Machine-learning estimates, not calculations

* monoclinic HfO2 (P21/c), interstitial Cu next to interstitial Ni: ML-estimated DFT-HSE06 (remark: shallow levels aren't counted) (1+/1-) level relative to the valence band maximum 4.72 eV
* wurtzite gallium nitride (P6_3mc, No. 186), migration of the As_N–V_N pair, q = +3: ML-estimated DFT-HSE06 migration barrier 3.41 eV
* beta-silicon carbide, zinc-copper pair (Zn_Si–Cu_i): surrogate DFT-HSE06 E_bind (> 0 is attractive) for Zn_Si (q = -1) + Cu_i (q = +1) ⇌ (Zn_Si-Cu_i) (q = 0) 1.25 eV
* zinc-blende indium phosphide (F-43m, No. 216), arsenic-vacancy pair (As_In–V_In): surrogate DFT-HSE06 E_bind (> 0 is attractive) for As_In (q = +1) + V_In (q = -1) ⇌ (As_In-V_In) (q = 0) 1.37 eV
* rock-salt titanium carbide (Fm-3m, No. 225), migration of the Sn_Ti–V_Ti pair: estimated DFT-r2SCAN migration barrier 5.31 eV
* baddeleyite (zirconia), carbon-sulfur pair (C_O–S_O): estimated DFT-HSE06 (remark: shallow levels aren't counted) (8+/6+) level relative to the valence band maximum 0.91 eV
* diamond cubic silicon (Fd-3m, No. 227), substitutional boron impurity paired with a vanadium interstitial defect: surrogate DFT-HSE06 E_bind (> 0 is attractive) for Fermi energy at mid-gap 0.82 eV
* α-quartz silica, arsenic-vacancy pair (As_O–V_Si): estimated DFT-HSE06 E_bind (> 0 is attractive) for neutral defects 8.1 eV
* diamond-cubic C, C-vacancy-assisted migration of C-site Mn, neutral charge state: ML-estimated DFT-r2SCAN migration barrier 7.05 eV
* alpha-Al2O3 (R-3c), S on O's site next to Sn on Al's site: ML-predicted DFT-HSE06 E_bind (> 0 is attractive) for S_O (q = 0) + Sn_Al (q = -1) ⇌ (S_O-Sn_Al) (q = -1) 0.58 eV
* BAs (F-43m), Ge migration by the interstitial mechanism, zinc-blende, charge +1: ML-predicted DFT-r2SCAN migration barrier 1.82 eV
* bulk 2H-tungsten diselenide (P6_3/mmc, No. 194), zirconium interstitial migration, q = 0: ML-predicted DFT-r2SCAN migration barrier 1.75 eV